Compound; Space group; Case; Method; Remark; Result
In₉Au₄Sr₁₁; Cmmm, No. 65; -; ML-r2SCAN; -; predicted band-gap energy 0.0 eV
Na₂UO₉P₂; Cc, No. 9; -; ML-r2SCAN; -; B0 50 GPa
monolayer PtTe2 on V(110); -; -; ML-r²SCAN+rVV10 with HSE06 band edges; this method failed a lab check; electron barrier height 1.1 eV
Cs₃Sb; P6₃/mmc, No. 194; -; ML-HSE06+D3; -; predicted band-gap energy 0.6 eV
Zn₆Cu₅Ti; Immm, No. 71; -; ML-r2SCAN; -; B0 130 GPa
film of TiAl(110) on BaO(100), lattice match 2; -; -; ML-r²SCAN+rVV10 with HSE06 band edges; this method failed a lab check; electron barrier height 0.1 eV
amorphous Zr53Sr47 oxynitride with 18% N; -; -; ML-r²SCAN+rVV10; a learned potential made the glass; Young's modulus (Y) 83 GPa
LaAs₃O₉; C222₁, No. 20; -; ML-r2SCAN; -; electronic contribution to the dielectric constant from r2SCAN 3.0
Pd; Fm-3m; dilute Sr solute; ML-r2SCAN; -; ΔH_sol (elemental solute reference) -0.6 eV
CePu3Te3S9; P4/mbm; -; ML-r2SCAN; -; heat of formation -1.4 eV atom⁻¹
Cu2Au2SiSe4; I222; -; ML-r2SCAN; -; heat of formation -0.2 eV atom⁻¹
film of AuZn(100) on Ba₂BiSbO₆(0001); -; -; ML-r²SCAN+rVV10 with HSE06 band edges; this method failed a lab check; electron barrier height 0.9 eV
Bi₂Ag₂Cd₃Zn₉S₁₆; P222₁, No. 17; -; ML-r2SCAN; -; B0 65 GPa
CaZr₀.₇₅Ti₀.₂₅O₃/KNbO₃ heterojunction (substrate: Sr₀.₅Pb₀.₅Hf₀.₇₅Ti₀.₂₅O₃(001)); -; -; an ML model of a dielectric-dependent hybrid + spin-orbit coupling; this method failed a lab check; VBO (CaZr₀.₇₅Ti₀.₂₅O₃ − KNbO₃) -0.5 eV
GaTaAs glass (atomic ratio Ga:Ta:As = 41:36:23); -; -; ML-r²SCAN+rVV10; a learned potential made the glass; gravimetric density 10.1 g/cc
amorphous YTeSe (atomic ratio Y:Te:Se = 51:15:34); -; -; ML-r²SCAN+rVV10; a learned potential made the glass; gravimetric density 5.3 g/cc
CrLaTe₆ in bilayer form; -; -; ML-r²SCAN+rVV10; this method failed a lab check; W_sep 0.39 J m⁻²
(11-20)-oriented Sc₃YCa₃Te₈ surface; R-3m, No. 166; -; ML-r²SCAN+rVV10; -; surface energy γ 0.6 J m⁻²
NiF₂; Pbcn, No. 60; -; ML-r²SCAN+U; without LO-TO splitting; top zone-centre optical mode 518 1/cm
cryolite-type MnNa₃F₆; -; neutral Na vacancy, Na-rich regime; ML-r²SCAN+U; -; formation enthalpy 4.5 eV
MgAl5Ag3Te7S3; Pm; -; ML-r²SCAN and r²SCAN+rVV10; -; total (electronic + ionic) dielectric constant 9
Al₃Sc(111)/Ca-terminated orthorhombic perovskite-structured CaTiO₃(010) stack; -; -; ML-r²SCAN+rVV10 with HSE06 band edges; -; electron barrier height 0.3 eV
interface between crystalline CuYC₂ and ZrO₂; -; -; ML-r2SCAN; "a learned potential made the glass; this method failed a lab check"; eWF 3.6 eV
amorphous In–Ge–Si–O (34.8 at.% In, 2.7 at.% Ge, 1.6 at.% Si and 60.9 at.% O); -; -; ML-r²SCAN+rVV10; a learned potential made the glass; Young's modulus (Y) 105 GPa
Ga₃₂As₃₁O; P-43m, No. 215; -; ML-r²SCAN+rVV10; -; predicted band-gap energy 0.0 eV
Nb₆Si₅; Ccce, No. 68; -; ML-r2SCAN; -; modulus of rigidity 109 GPa
LaAlO₃/NaSbO₃ heterojunction (substrate: LaScO₃(001)); -; -; an ML model of a dielectric-dependent hybrid + spin-orbit coupling; this method failed a lab check; CBO (NaSbO₃ − LaAlO₃) -2.9 eV
Sn3Pb2ScTe6; C2/m; -; ML-r²SCAN+rVV10; -; heat of formation -0.5 eV atom⁻¹
BaLi2LaSbSe4S; P-1; Ca on Li's site, in the growth that favours it most; ML-r²SCAN+rVV10 with HSE06 band edges; further charges may be stable; E_form (EF at midgap) 0.9 eV
amorphous Sn–Zn–Ga–O (16.6 at.% Sn, 13.8 at.% Zn, 9.1 at.% Ga and 60.6 at.% O); -; -; ML-r2SCAN; a learned potential made the glass; ε(0) 14
amorphous Hf–Y–La–O (27.6 at.% Hf, 3.8 at.% Y, 3.1 at.% La and 65.5 at.% O); -; -; ML-r²SCAN+rVV10; a learned potential made the glass; gravimetric density 8.7 g/cc
amorphous Si–Na–Ti–O (26.7 at.% Si, 6.6 at.% Na, 3.3 at.% Ti and 63.4 at.% O); -; -; ML-r²SCAN with HSE06's shift; "a learned potential made the glass; this method failed a lab check"; predicted band gap energy by the Tauc method 4.7 eV